These calculated values have been blurred a little, so none is exact

monoclinic HfO2, Zr-on-Hf substitution complexed with a vacancy on the Hf sublattice by approximate DFT-HSE06 (remark: the host may rearrange around Zr_Hf–v_Hf(+1); a lower state of Zr_Hf–v_Hf(+1) may be missing; the host may rearrange around Zr_Hf–v_Hf(0)) → transition level ε(+/0) measured from the VBM 0.62 eV
SiC (No. 216), Ag diffusing interstitially, 3C, +1 charge state by approximate DFT-HSE06 → ΔEm for 3D migration 1.06 eV